Calculated results with some random noise added

Compound	Symmetry	Case	Functional	Remark	Result
diamond cubic Si	-	bismuth at a substitutional site complexed with platinum at a substitutional site	approximate HSE06	-	pair binding energy for neutral defects (energy released on pairing) 0.87 eV
m-ZrO2	-	fluorine on the oxygen site complexed with nitrogen on the oxygen site	approximate HSE06	-	pair binding energy for Fermi level at the conduction band minimum (energy released on pairing) 0.7 eV
hexagonal La2O3	P-3m1	Zr on La's site next to interstitial H	approximate HSE06	a level of Zr_La(0) may be missing	pair binding energy for neutral defects (energy released on pairing) 3.22 eV
InGaZnO4 (indium gallium zinc oxide)	P2/m	antisite zinc on the gallium sublattice complexed with a vacancy on the gallium sublattice, chemically ordered alloy	approximate HSE06	v_Ga(-2) can rearrange into a lower defect; v_Ga can rearrange into a lower defect	pair binding energy for Zn_Ga′ + V_Ga′′ ⇌ (Zn_Ga-V_Ga)′′′ (energy released on pairing) -0.26 eV
wurtzite GaN	P63mc	silicon on the gallium site complexed with a vacancy on the gallium sublattice	approximate HSE06	-	pair binding energy for Si_Ga• + V_Ga′ ⇌ (Si_Ga-V_Ga)× (energy released on pairing) 0.95 eV
monoclinic HfO2	-	carbon on the oxygen site complexed with a vacancy on the oxygen sublattice	approximate HSE06	-	pair binding energy for Fermi level at the conduction band minimum (energy released on pairing) -0.03 eV
bixbyite In2O3	Ia-3	N on O's site next to Ti on In's site	approximate HSE06	-	pair binding energy for N_O′ + Ti_In• ⇌ (N_O-Ti_In)× (energy released on pairing) 0.79 eV
corundum (Al2O3)	-	nitrogen on the oxygen site complexed with a copper interstitial	approximate HSE06	-	pair binding energy for N_O• + Cu_i•• ⇌ (N_O-Cu_i)••• (energy released on pairing) -0.09 eV
wurtzite AlN	-	gallium on the aluminum site complexed with titanium on the aluminum site	approximate HSE06	-	pair binding energy for Ga_Al× + Ti_Al× ⇌ (Ga_Al-Ti_Al)× (energy released on pairing) 0.04 eV
tetragonal rutile SnO2	-	tantalum on the tin site complexed with zinc on the tin site	approximate HSE06	the host may rearrange around Zn_Sn(+2)	pair binding energy for Fermi level at the valence band maximum (energy released on pairing) 0.23 eV
monoclinic Ga2O3	-	sulfur on the oxygen site complexed with a vacancy on the gallium sublattice	approximate HSE06	S_O–v_Ga(+5) may not be converged; S_O–v_Ga can rearrange into a lower defect; S_O(+4) may not be converged; the host may rearrange around S_O(+4); v_Ga(+1) can rearrange into a lower defect; the host may rearrange around v_Ga(+1); v_Ga can rearrange into a lower defect	pair binding energy for S_O•••• + V_Ga• ⇌ (S_O-V_Ga)••••• (energy released on pairing) 7.81 eV
quartz (SiO2)	P3221	carbon on the silicon site complexed with sulfur on the oxygen site	approximate HSE06	C_Si–S_O can rearrange into a lower defect	pair binding energy for C_Si× + S_O× + e⁻ ⇌ (C_Si-S_O)′ (energy released on pairing) 1.49 eV
cubic InP	F-43m	selenium on the phosphorus site complexed with a vacancy on the indium sublattice	approximate HSE06	Se_P–v_In can rearrange into a lower defect; v_In can rearrange into a lower defect	pair binding energy for Fermi level at the conduction band minimum (energy released on pairing) 1.48 eV
zinc-blende GaAs	F-43m	sulfur on the arsenic site complexed with silicon on the gallium site	approximate HSE06	-	pair binding energy for S_As• + Si_Ga• ⇌ (S_As-Si_Ga)•• (energy released on pairing) -0.84 eV
molybdenite (MoS2)	P63/mmc	fluorine on the sulfur site complexed with a vacancy on the molybdenum sublattice	approximate HSE06	v_Mo(-3) may not be converged	pair binding energy for Fermi level at the conduction band minimum (energy released on pairing) 2.45 eV
zinc-blende Si0.5Ge0.5	-	phosphorus on the silicon site complexed with a hydrogen interstitial, chemically ordered alloy	approximate HSE06	P_Si(+1) can rearrange into a lower defect	pair binding energy for P_Si• + H_i′ ⇌ (P_Si-H_i)× (energy released on pairing) 0.16 eV